ML-r2SCAN gives the (10-10) facet of Au2Ta (No. 191) a WF of 5.18 eV.
ML-r2SCAN gives the (021) facet of RuSm3 (No. 62) a WF of 2.90 eV.
ML-RPBE gives the (0001) surface of Fe2ZnC (R-3m) an E_ad of H using RPBE of -0.45 eV.
ML-r2SCAN gives Ir9Mo2Pd (No. 123) a ΔH_f of -0.18 eV/atom.
ML-r2SCAN+rVV10 gives 2L-Ta2S3O10 (remark: this method failed a lab check) a reversible work of separation per unit interface area of 0.365 J/m².
ML-HSE06 predicts that Cs4F9FeOSn2 (No. 42) has an ion-clamped dielectric constant of 2.73.
ML-r2SCAN gives O8TiV2Zn (No. 176) (remark: without LO-TO splitting) a maximum zone-center phonon frequency (no LO-TO splitting) of 985 cm^-1.
ML-r2SCAN gives NbGe2 on an InAlAs2 (110) substrate an interface energy per unit area of 1.16 J/m².